NbIn2Te3 bilayer by ML-r²SCAN+rVV10 (remark: this method failed a lab check) => reversible work of separation per unit interface area 0.353 J/m2
NiI2(H2O)2 bilayer by ML-r²SCAN+rVV10 (remark: this method failed a lab check) => reversible work of separation per unit interface area 0.366 J/m2